ML estimates for known or invented materials (not simulated directly):

formula & space group & method & remark & result \\
\hline
Ba₂ZnN₂(110) covered by ScAl₃C₃(101̄0) & - & ML-r2SCAN+rVV10 & this method failed a lab check & work of separation 1.35 J/m² \\
Ba4Bi2O & I4mm & ML-r2SCAN and r2SCAN+rVV10 & - & electronic permittivity 8.8 \\
PuInB4SbRh3 & I4/mmm & ML-r²SCAN & - & shear modulus 56 GPa \\
Ni₄ZrU₂P₄ & P4mm, tetragonal & ML-HSE06 & - & predicted band gap 0.00 eV \\